Properties predicted by machine learning for real and hypothetical materials (not calculations)

We ran ML-HSE06 on Sr2BiRuO6 [C2/m, No. 12] (remark: without LO-TO splitting) and found that its highest Γ-point phonon frequency is 697 cm⁻¹. We ran ML-r²SCAN+rVV10 on Y4ScSb5 [I4/m, No. 87] (remark: without LO-TO splitting) and found that its highest Γ-point phonon frequency is 201 cm⁻¹. We ran ML-r2SCAN on AgTeO2(VO3) [Pbcn, No. 60] (remark: without LO-TO splitting) and found that its highest Γ-point phonon frequency is 957 cm⁻¹. When LaMn3H2O2F8 [P-3m1, No. 164] is calculated with ML-r²SCAN+U (remark: without LO-TO splitting), the highest Γ-point phonon frequency is 3237 cm⁻¹.